Estimates for ideal, clean interfaces

Be(0001) coating on Mo$_2$N(101) by ML-predicted r²SCAN+rVV10 (remark: this method has passed no lab check, and failed one on pairs that react) → W$_{sep}$ 3.44 J m⁻²
Pnma LaYO$_3$(100) on Ama2 Sr$_2$SnS$_4$(100) by ML-predicted r²SCAN+rVV10 → W$_{sep}$ 0.88 J m⁻²
I4/mcm Ta$_2$Ni(110) on Pm$\bar{3}$m LuPd(110) by ML-predicted r²SCAN+rVV10 → W$_{sep}$ 3.47 J m⁻²
P6/mmm YB2(10-11) on Fm-3m CoSi2(110) by ML-predicted r²SCAN+rVV10 → W$_{sep}$ 2.97 J m⁻²
Pa$\bar{3}$ RuS$_2$(100) on P$\bar{4}$m2 InGaP$_2$(001) [zincblende (100)] by ML-predicted r²SCAN+rVV10 → W$_{sep}$ 1.48 J m⁻²
P$\bar{6}$2m CaAgP(10$\bar{1}$0) on F$\bar{4}$3m GaAs(111)A by ML-predicted r²SCAN+rVV10 → W$_{sep}$ 1.62 J m⁻²
P6$_3$/mmc V$_2$GaC(0001) on P6$_3$/m Si$_3$N$_4$(0001) by ML-predicted r²SCAN+rVV10 (remark: this method failed a lab check: work of separation) → W$_{sep}$ 4.35 J m⁻²
Fm-3m Ir2P(100) on P42/nmc Zn3P2(001) by ML-predicted r²SCAN+rVV10 (remark: this method failed a lab check: work of separation) → W$_{sep}$ 3.77 J m⁻²